Learned estimates of DFT results for real and hypothetical materials.

amorphous Zr13.5Ta11.6Hf6.3O68.6 by ML-r2SCAN+rVV10 (remark: a learned potential made the glass) => mass per unit volume 7.25 g/cc
HgTi(BO3)2 in R-3, (01-12) slab by ML-BEEF-vdW, on RPBE's structures => BEEF-vdW oxygen adsorption energy E_ads 3.73 eV